crystal  symmetry  case  method  total energy change on exchanging the positions of two nearby atoms [eV]
CdAgZr2F11  I41/a, no. 88  Ag/Cd site exchange, charge: 0  ML-r2SCAN  0.51